Surrogate-model predictions

crystal; functional; remark; work of separation [J/m²]
film of Ir3Si(101) on tetragonal molybdenum dioxide (100); ML-estimated r2SCAN+rVV10; -; 2.28
film of α-W(110) on erbium oxyselenide (0001); ML-estimated r2SCAN+rVV10; this method failed a lab check: work of separation; 1.87
film of Nb3B4(101) on diplatinum silicide (101); ML-estimated r2SCAN+rVV10; -; 3.49
film of copper gallium sulfide (101) on Ga2AsP(100) [zincblende (110)]; ML-estimated r2SCAN+rVV10; -; 0.77
Fd-3m MgCu2(110) on Im-3m Li(110); ML-estimated r2SCAN+rVV10; -; 2.07
film of niobium arsenide (001) on LaRu2(100); ML-estimated r2SCAN+rVV10; -; 3.88
film of Ba2NF(01-12) on neodymium oxide (0001); ML-estimated r2SCAN+rVV10; -; 0.4
film of NbPd3(001) on titanium monoxide (201); ML-estimated r2SCAN+rVV10; -; 3.19